Estimates, from a fitted model

Each compound, then its ML-estimated energy gap [eV]
tetragonal SrRh4In2Si4 [I-42m] 0.49
BaBe2P2 1.17
C16H22Cl6F2N2Pt 2.34
BaTe0.4S0.6 3.33
AlP0.996N0.004 2.43
CuHg3PtS6 1.07
Lu0.41Yb0.59VO4 3.66
In0.9Al0.1F3 6.92
Ge0.33Sn0.67O2 3.89
Cu2Zn0.08Cd0.92SnS4 1.39
SI 2.29
DySmSi2O7 6.64
Ga2Cu4I3 2.04
Sm2Se2O 2.08
ErPt3S4 1.03
Ba2SiSe0.8S3.2 3.53
Ce2SO6 3.45
Ge0.5Si0.5O2 6.80
Zn0.6S0.7Ga0.4P0.3 2.68
SrFe1.8Sn0.2As2 0.17
Sn1.01Al0.01Ga0.002In0.008Te [Fm-3m] 0.24
SbTeIr 0.64
V2Ba4Se6O21 2.89
SrNb2Pb3O9 3.33
Ga2Si0.98Sn0.02PbSe6 2.16
ReH8Cl6N2 2.14
hexagonal K2Cu3Si3O9F2 [P6_3/mmc] 3.15
Y(AgSe)3 1.11
BaSr3.6Ca0.4O5 4.87
Nd1.04Sc0.96Se3 1.24
Cu2Pb0.96Sr0.04O2 1.88
Ba0.8Zn0.2F2 8.38